Estimates, from a fitted model

# ML-estimated energy gap [eV]; ML-estimated zero-frequency dielectric constant; ML-estimated volume per atom [Å³ per atom]
Cu₃Ag₂(HfS₄)₂ 1.31, 15.4, 19.35
EuCu₂Si₀.₇₅Sn₀.₂₅Se₄ 1.93, 11.6, 23.2
Cd₁.₉Mg₀.₁Os₂O₇ 0.10, 22.0, 12.01
Ga₅GeSb₃Te 0.70, 16.2, 27.4
SnTe₂As₂Se₂ 0.69, 247, 26.6
Cs₂Zn₃Te₄ 2.71, 9.9, 34.4
CuCSNI0.003Br0.007 3.85, 5.2, 17.04
Y₀.₉₆Sc₀.₀₄I₃ 3.45, 6.7, 42.1
Yb1.95Pr0.05Ir2O7 0.54, 17.9, 11.62
POs₀.₉Ni₀.₁S 1.19, 20.2, 15.02
KTmSiS₄ 3.53, 10.1, 24.2
Hg4Si3Br2 1.48, 16.0, 25.3
K₂SrZnSb₂ 0.84, 13.6, 33.3
Cd₀.₀₅Cu₀.₉₅Cl (F4̄3m, cubic) 3.13, 6.8, 20.3
SnO₀.₀₂S₀.₉₈ 1.12, 28.9, 24.4
Eu0.5Ba1.5ZnGe2S6O (P-421m) 2.59, 9.2, 24.1
Rb2Ta6PbCl18 1.29, 7.1, 24.6
Na₁.₇Ni₀.₃O 1.58, 8.2, 15.28
CrGe₀.₂Si₀.₈Te₃ 0.36, 17.1, 26.9
NaInS₁.₆₆Se₀.₃₄ 2.86, 14.7, 21.7
Pr₂Zn₃P₄ 0.65, 23.5, 20.8
Bi₂Gd₀.₉₉Eu₀.₀₁O₄Cl 2.35, 20.7, 16.79
KP2Br3O13 4.68, 7.1, 15.19
ZnNiW₂O₈ (C2/m, monoclinic) 3.14, 15.5, 10.92